Estimates for ideal, clean interfaces

Formula; Theory; Remark; Separation work [J m-2]
Tb(10-10) [P6_3/mmc] grown on TmMg(110) [Pm-3m]; surrogate r²SCAN+rVV10; -; 2
P-3m1 TiSe2(0001) on P63/mmc CuS(0001); surrogate r²SCAN+rVV10; -; 0.7
VNi3(001) [I4/mmm] grown on Nb5Se4(110) [I4/m]; surrogate r²SCAN+rVV10; -; 2.6
P-62m Pd2Si(10-10) on P42/mnm MnF2(110); surrogate r²SCAN+rVV10; this method failed a lab check: work of separation; 0.9